1. BCs3O3 (R-3c, No. 167): ML-HSE06 predicted band gap 3.74 eV
2. film of niobium on Ga2AsSb(110): ML-r²SCAN interface energy 0.29 J/m²
3. NbNi16 (Cmcm, No. 63): ML-r²SCAN shear modulus 93 GPa
4. Nb4CrSi3 (I4/mcm), (112) surface: ML-PBEsol work function 4.03 eV
5. Ba5CaO22RuSn12 (10-11) surface (P-3m1, No. 164): an ML model of the study of adsorption in HSE06+D4 (starting from r²SCAN's structures) adsorption energy of H by HSE06+D4 -0.71 eV
6. (SiO2)0.384(La2O3)0.163(HfO2)0.244(SrO)0.209 glass: ML-r²SCAN+rVV10 (remark: a learned potential made the glass) Young's modulus 80 GPa
7. Cl5Cs2Tl (210) surface (Pnma, No. 62): ML-r²SCAN+rVV10 surface energy 0.23 J/m²
8. bismuth(0001) [R-3m]/germanium telluride (111) [Fm-3m]: ML-r²SCAN+rVV10 (remark: this method failed a lab check) work of separation 0.45 J/m²